Machine-learning estimates, not calculations

AgMg(110)/HfN(110) (rock salt type) interface
functional: ML-predicted r2SCAN+rVV10
remark: this method has passed no lab check, and failed one on pairs that react
work of separation: 2.6 J/m²

hexagonal LaCu2(10-11) deposited on scheelite-type CaZnF4(001)
functional: ML-predicted r2SCAN+rVV10
remark: this method failed a lab check: work of separation
work of separation: 1.3 J/m²

hexagonal Sc5Si3(10-10) deposited on WC-type MoP(10-10)
functional: ML-predicted r2SCAN+rVV10
work of separation: 3.4 J/m²

Pt(001)/Ta-terminated TaN(0001) (ε-TaN structure) interface
functional: ML-predicted r2SCAN+rVV10
remark: this method has passed no lab check, and failed one on pairs that react
work of separation: 6.4 J/m²